| compound | space group | system | method | remark | result |
|---|---|---|---|---|---|
| CdZn2Se3 | Fdd2, orthorhombic | Cd self-interstitial (Cd_i), growth conditions giving the lowest defect formation energy | ML-r2SCAN with HSE06 band edges | further charges may be stable | formation energy with the Fermi level at midgap 1.58 eV |
| BaYCuSe3 | Pnma, orthorhombic | H interstitial defect (H_i) | an ML model of the study of a defect (r2SCAN, against HSE06's band edges) | further charges may be stable | defect formation energy E_f (E_F at midgap, most favorable chemical potentials) 1.86 eV |
| KTaB2O6 | Pmn2_1, orthorhombic | Ce substitutional on Ta (CeTa), growth conditions giving the lowest defect formation energy | ML-r2SCAN with HSE06 band edges | further charges may be stable | formation energy with the Fermi level at midgap 1.44 eV |
| Si2B11P | Cmc2_1, orthorhombic | Si self-interstitial (Si_i), growth conditions giving the lowest defect formation energy | ML-r2SCAN with HSE06 band edges | further charges may be stable | formation energy with the Fermi level at midgap 4.93 eV |
| Mg2Si2As3P | C2, monoclinic | Cu interstitial defect (Cu_i), growth conditions giving the lowest defect formation energy | ML-r2SCAN with HSE06 band edges | further charges may be stable | formation energy with the Fermi level at midgap 1.14 eV |
| SrTiO3 | Pm-3m | F on O's site | an ML model of the study of a defect (r2SCAN, against HSE06's band edges) | further charges may be stable | defect formation energy E_f (E_F at midgap, most favorable chemical potentials) -1.66 eV |
| FrTc2O3 | Cc, monoclinic | Tc vacancy (VTc), growth conditions giving the lowest defect formation energy | ML-r2SCAN with HSE06 band edges | further charges may be stable | formation energy with the Fermi level at midgap 1.92 eV |
| LaBO3 | P2_1/m, monoclinic | Si substitutional on B (SiB), growth conditions giving the lowest defect formation energy | ML-r2SCAN with HSE06 band edges | further charges may be stable | formation energy with the Fermi level at midgap 1.19 eV |
| AlP | F-43m | Si on Al's site | an ML model of the study of a defect (r2SCAN, against HSE06's band edges) | further charges may be stable | defect formation energy E_f (E_F at midgap, most favorable chemical potentials) -0.12 eV |
| Ca(AsF6)F | P-1, triclinic | Ca on the F site (CaF), growth conditions giving the lowest defect formation energy | ML-r2SCAN+rVV10 with HSE06 band edges | further charges may be stable | formation energy with the Fermi level at midgap 2.25 eV |
| Ba3(BO3)As | P6_3/mmc, hexagonal | As on the B site (AsB), growth conditions giving the lowest defect formation energy | ML-r2SCAN with HSE06 band edges | further charges may be stable | formation energy with the Fermi level at midgap 1.34 eV |
| monazite LaPO4 | - | O vacancy (VO), growth conditions giving the lowest defect formation energy | ML-r2SCAN with HSE06 band edges | further charges may be stable | formation energy with the Fermi level at midgap 1.04 eV |
| MgCd3I8 | P6_3mc, hexagonal | Li substitutional on Cd (LiCd) | an ML model of the study of a defect (r2SCAN+rVV10, against HSE06's band edges, with one trapped carrier's self-interaction removed) | further charges may be stable | defect formation energy E_f (E_F at midgap, most favorable chemical potentials) 0.13 eV |
| LaIn8BSe22 | Cm | Ti on In's site, in the growth that favours it most | ML-r2SCAN+rVV10 with HSE06 band edges | further charges may be stable | formation energy with the Fermi level at midgap 1.00 eV |
| Ag2InBS4 | I-4, tetragonal | H interstitial defect (H_i), growth conditions giving the lowest defect formation energy | ML-r2SCAN with HSE06 band edges | further charges may be stable | formation energy with the Fermi level at midgap 1.48 eV |
| MgHgZn2O4 | I-42m, tetragonal | Li interstitial defect (Li_i) | an ML model of the study of a defect (r2SCAN, against HSE06's band edges) | further charges may be stable | defect formation energy E_f (E_F at midgap, most favorable chemical potentials) 0.27 eV |